Output of a DFT surrogate for materials that may not exist (not simulated directly):

With ML-r²SCAN, we obtain for Bi7 Mo1 O16 Sc8 (space group P-1) a bulk modulus of 86 GPa. With ML-r²SCAN, we obtain for an AuCa electrode on a-ZrO2 (remark: a learned potential made the glass) a unrelaxed work of separation of 2.45 J/m².